Mg₃ZnTe₄ (#115) (temperature: 300 K) was studied in ML-r²SCAN+rVV10, where its isotopically pure lattice thermal conductivity equals 11 W/(m K).